Learned estimates of DFT results (not first-principles results)

Crystal  Functional  Remark  Mean coordination of the cations
amorphous (SrO)0.57(HfO2)0.43  ML-r2SCAN+rVV10  a learned potential made the glass  6.03
amorphous (SiO2)0.535(GeO2)0.31(Y2O3)0.07(HfO2)0.086  ML-r2SCAN+rVV10  a learned potential made the glass  4.47
amorphous (ZnO)0.435(SnO2)0.323(In2O3)0.137(Ga2O3)0.106  ML-r2SCAN+rVV10  a learned potential made the glass  5.07
amorphous Si0.93Hf0.07O1.22N0.52  ML-r2SCAN+rVV10  a learned potential made the glass  4.08
amorphous (SiO2)0.726(B2O3)0.236(Al2O3)0.038  ML-r2SCAN+rVV10  a learned potential made the glass  3.62
amorphous Mg0.59Hf0.41O0.87N0.36  ML-r2SCAN+rVV10  a learned potential made the glass  5.08
amorphous SnO2–Ga2O3 (98 mol% SnO2, 2 mol% Ga2O3)  ML-r2SCAN+rVV10  a learned potential made the glass  5.86
amorphous (HfO2)0.701(Y2O3)0.188(Al2O3)0.11  ML-r2SCAN+rVV10  a learned potential made the glass  6.14
amorphous SiO2–Nb2O5–B2O3 (87 mol% SiO2, 6.8 mol% Nb2O5, 6.2 mol% B2O3)  ML-r2SCAN+rVV10  a learned potential made the glass  4.00
amorphous (SiO2)0.788(Ta2O5)0.115(Al2O3)0.097  ML-r2SCAN+rVV10  a learned potential made the glass  4.21
amorphous Si0.56Y0.38Zr0.06O1.68N0.09  ML-r2SCAN+rVV10  a learned potential made the glass  5.10
amorphous La65Ti35 oxynitride with 30% N  ML-r2SCAN+rVV10  a learned potential made the glass  5.92
amorphous Ca50Ta21Sr17N12 oxide  ML-r2SCAN+rVV10  a learned potential made the glass  5.80
amorphous Mo52Ta48 oxide  ML-r2SCAN+rVV10  a learned potential made the glass  5.33
amorphous Ba45Si41Mg9Zr5 oxide  ML-r2SCAN+rVV10  a learned potential made the glass  5.69
amorphous Si70Sr21Al9 oxynitride with 26% N  ML-r2SCAN+rVV10  a learned potential made the glass  4.61